Values estimated by a neural network:

When HfGa3 on CdTe(110) is calculated with ML-r2SCAN, the interface energy is 1.0 J/m^2.
We ran ML-r2SCAN on Rh6In2Si (P-62m) and found that its bulk modulus B0 is 194 GPa.
We ran ML-r2SCAN with HSE06 band edges on a Ba-for-Rb substitution in rhombohedral RbAsF6 (rubidium hexafluoroarsenate) (R-3m, no. 166) (under the most favorable growth conditions for the defect) (remark: further charges may be stable) and found that its formation energy (EF = Eg/2) is -0.5 eV.
We ran ML-r2SCAN+rVV10 on In44Sn31Sb14Se11 glass (remark: a learned potential made the glass) and found that its formation energy E_f is -0.1 eV atom⁻¹.
We ran ML-r2SCAN with HSE06's shift on Se40Te29Ti25As6 glass (remark: a learned potential made the glass; this method failed a lab check) and found that its predicted optical band gap Eg from the Tauc plot is 1.2 eV.
We ran an ML model of the study of adsorption in HSE06+D4 (starting from r2SCAN's structures) on rhombohedral GaRuCa2(01-12) surface (R3m, no. 160) and found that its energy of adsorption of OH from the D4-corrected HSE06 hybrid functional is -2.0 eV.
We ran ML-r2SCANh on tetragonal Sn7TiMg16Ge8Sb32 (I-4, no. 82) and found that its formation energy from the elements is -0.2 eV atom⁻¹.
When trigonal Ta4Sr2Ba3O15(10-11) surface (P-3m1, no. 164) is calculated with ML-r2SCAN, the IP is 5.3 eV.
We ran ML-r2SCAN on amorphous Bi16Ga24As13Te47 (remark: a learned potential made the glass) and found that its static relative permittivity εr is 23.
When monoclinic Ni7H4O6F7(20-1) surface (P21, no. 4) is calculated with ML-r2SCAN+U+rVV10, the γ_surf is 0.9 J/m^2.
We ran ML-r2SCAN on rhombohedral SnTl2TiKCsO6 (R3m, no. 160) and found that its high-frequency relative permittivity is 4.2.
When monoclinic BiBrF2 (P21/c, no. 14) is calculated with ML-HSE06, the predicted band gap Eg is 4.4 eV.
We ran ML-HSE06 on monoclinic Ta2ErNa3O8 (P21/c, no. 14) (remark: 4f levels left out) and found that its predicted band gap Eg is 5.5 eV.
We ran ML-r2SCAN with hybrid band edges on the interface between Lu0.9Hf0.1O1.55 and GaN (remark: a learned potential made the glass; this method failed a lab check) and found that its electron injection barrier is 1.4 eV.
When tetragonal Cu2Ni2La(105) surface (I4/mmm, no. 139) is calculated with ML-r2SCAN, the work function Φ is 3.4 eV.
When the (001) surface of C26H30O10 (P-1) is calculated with ML-RPBE, the H adsorption energy (RPBE) is 0.5 eV.
When Al0.25Ga0.75N/In0.0625Ga0.9375N on AlN(0001) is calculated with ML-HSE06 + SOC (remark: this method failed a lab check), the ΔEc (In0.0625Ga0.9375N relative to Al0.25Ga0.75N) is -0.5 eV.
When the (101) surface of Lu2V5Ni9Se13S3 (I4mm) is calculated with ML-r2SCAN, the γ_surf is 0.7 J/m^2.
When monoclinic Ga2Ca3N4 (C2/c, no. 15) is calculated with ML-r2SCAN (remark: without LO-TO splitting), the highest phonon wavenumber at q = 0 (without LO–TO splitting) is 658 cm^-1.
We ran ML-r2SCAN on hexagonal InPtLi4(20-21) surface (P6/mmm, no. 191) and found that its γ_surf is 0.7 J/m^2.
When BaMgTi2TeO9 (P-1) is calculated with ML-r2SCAN, the high-frequency relative permittivity is 3.9.
When amorphous Sb16Ge9Te53S22 is calculated with an ML model of a learned potential, the ρ_mass is 5.1 g/cc.
When rhombohedral Ga2BaBr6 (R3, no. 146) is calculated with ML-r2SCAN+rVV10, the electron band mass is 1.1 mₑ.
When rhombohedral Zr2Ca(10-14) surface (R-3m, no. 166) is calculated with ML-r2SCAN+rVV10, the γ_surf is 1.2 J/m^2.